Machine-learning estimates, not calculations

compound	space group	system	method	result
monoclinic hafnium oxide	-	nitrogen–nitrogen complex (N_i–N_i)	ML-estimated HSE06	association energy (energy released on pairing) for N_i (q = -1) + N_i (q = -1) → (N_i–N_i) (q = -2) 0.64 eV
alpha-alumina	R-3c, rhombohedral	titanium–tin complex (TiAl–SnAl)	surrogate HSE06	association energy (energy released on pairing) for Sn_Al (q = +1) + Ti_Al (q = 0) → (Sn_Al–Ti_Al) (q = +1) 0.09 eV